Values estimated by a neural network (not first-principles results).

LiSr2AlGe2 (space group Pnma), (001) surface, from the bulk band edges
functional: ML-r2SCAN meta-GGA
E_vac − E_VBM: 2.07 eV

triclinic Cs2Y2O(PO4)2 (space group P-1, no. 2), (1-11) slab, from the bulk band edges
functional: ML-r2SCAN meta-GGA
E_vac − E_VBM: 6.20 eV

monoclinic Ba2Zn2Si2NiSn2O11 (space group C2/c, no. 15), (001) slab, from the bulk band edges
functional: ML-r2SCAN meta-GGA
E_vac − E_VBM: 4.95 eV

tetragonal NiO2 (nickel dioxide) (space group I4/m, no. 87), (310) slab, from the bulk band edges
functional: ML-r2SCAN+U
E_vac − E_VBM: 7.68 eV

triclinic SrMgF4 (strontium magnesium fluoride) (space group P1, no. 1), (010) slab, from the bulk band edges
functional: ML-r2SCAN meta-GGA
E_vac − E_VBM: 8.71 eV

rhombohedral GdSc22Mn3Br42 (space group R-3, no. 148), (11-20) slab, from the bulk band edges
functional: ML-HSE06 hybrid DFT
E_vac − E_VBM: 4.40 eV

tetragonal GeSiO4 (space group I41/a, no. 88), (112) slab, from the bulk band edges
functional: ML-r2SCAN meta-GGA
E_vac − E_VBM: 8.88 eV

monoclinic BaCrO4 (barium chromate) (space group P21/c, no. 14), (011) slab, from the bulk band edges
functional: ML-r2SCAN meta-GGA
E_vac − E_VBM: 7.39 eV

rhombohedral Mg2InCr3S8 (space group R-3m, no. 166), (10-14) slab, from the bulk band edges
functional: ML-r2SCAN meta-GGA
E_vac − E_VBM: 6.26 eV

cubic ScPdP (space group F-43m, no. 216), (100) slab, from the bulk band edges
functional: ML-HSE06 hybrid DFT
E_vac − E_VBM: 3.90 eV

orthorhombic Bi4As2S3 (space group Pnma, no. 62), (100) slab, from the bulk band edges
functional: ML-HSE06 hybrid DFT
E_vac − E_VBM: 5.19 eV

monoclinic MgVP4O12 (space group C2/c, no. 15), (110) slab, from the bulk band edges
functional: ML-r2SCAN+U
E_vac − E_VBM: 5.32 eV

monoclinic K13Na3Al3P3N6 (space group Cc, no. 9), (010) slab, from the bulk band edges
functional: ML-r2SCAN+rVV10
E_vac − E_VBM: 1.99 eV

CuCrHfS4 (space group Imma), (001) surface, from the bulk band edges
functional: ML-r2SCAN meta-GGA
E_vac − E_VBM: 5.46 eV

CdSiNiSnF12 (space group Cc), (010) surface, from the bulk band edges
functional: ML-HSE06 hybrid DFT
E_vac − E_VBM: 10.60 eV

monoclinic Bi3SbS6 (space group P21/m, no. 11), (001) slab, from the bulk band edges
functional: ML-r2SCAN meta-GGA
E_vac − E_VBM: 5.98 eV

tetragonal Ca2SiO4 (C2S) (space group P4/mmm, no. 123), (216) slab, from the bulk band edges
functional: ML-r2SCAN meta-GGA
E_vac − E_VBM: 4.94 eV

rhombohedral TeO2 (tellurium dioxide) (space group R-3m, no. 166), (10-110) slab, from the bulk band edges
functional: ML-r2SCAN+rVV10
E_vac − E_VBM: 5.71 eV

monoclinic Sc2O3 (scandia) (space group C2/m, no. 12), (100) slab, from the bulk band edges
functional: ML-r2SCAN meta-GGA
E_vac − E_VBM: 7.01 eV

cubic PdSi64 (space group P-43m, no. 215), (311) slab, from the bulk band edges
functional: ML-r2SCAN+rVV10
E_vac − E_VBM: 5.00 eV

rhombohedral Bi2HgTe4 (space group R-3m, no. 166), (10-11) slab, from the bulk band edges
functional: ML-r2SCAN+rVV10
E_vac − E_VBM: 5.11 eV

orthorhombic AsSbO5 (space group P212121, no. 19), (010) slab, from the bulk band edges
functional: ML-HSE06 hybrid DFT
E_vac − E_VBM: 11.00 eV

GeSeO (space group P21/m), (013) surface, from the bulk band edges
functional: ML-r2SCAN+rVV10
E_vac − E_VBM: 6.15 eV

Sr2Cu(PO4)2 (space group C2/m), (310) surface, from the bulk band edges
functional: ML-HSE06 hybrid DFT
E_vac − E_VBM: 8.00 eV

monoclinic In4SiO8 (space group C2/m, no. 12), (20-1) slab, from the bulk band edges
functional: ML-HSE06 hybrid DFT
E_vac − E_VBM: 8.94 eV

monoclinic RbClO3 (rubidium chlorate) (space group P21, no. 4), (001) slab, from the bulk band edges
functional: ML-r2SCAN meta-GGA
E_vac − E_VBM: 6.66 eV

orthorhombic Nb2Pt3Se8 (space group Pbam, no. 55), (110) slab, from the bulk band edges
functional: ML-r2SCAN meta-GGA
E_vac − E_VBM: 5.34 eV

monoclinic CaSi3O8 (space group C2/m, no. 12), (10-1) slab, from the bulk band edges
functional: ML-r2SCAN+U
E_vac − E_VBM: 7.36 eV

monoclinic C4H8Br2CdN8 (space group P21/c, no. 14), (10-1) slab, from the bulk band edges
functional: ML-HSE06 hybrid DFT
E_vac − E_VBM: 7.23 eV

tetragonal NaAuGa2Te4 (space group I-4, no. 82), (211) slab, from the bulk band edges
functional: ML-HSE06 hybrid DFT
E_vac − E_VBM: 5.20 eV

RbInBr4 (space group Pnna), (001) surface, from the bulk band edges
functional: ML-HSE06 hybrid DFT
E_vac − E_VBM: 7.78 eV

Cu5O2(PO4)2 (space group P-1), (1-10) surface, from the bulk band edges
functional: ML-HSE06 hybrid DFT
E_vac − E_VBM: 7.76 eV